Predictions of a model fitted to DFT for possibly hypothetical materials.

Calculations on a LaZn4/Si(110) Schottky junction, with Mo segregated at the interface with ML-r2SCAN meta-GGA yield an interface energy of 0.6 J/m².

With ML-r2SCAN meta-GGA, we obtain for an Y3Si5/InAs(001) Schottky junction an interface energy of 0.0 J/m².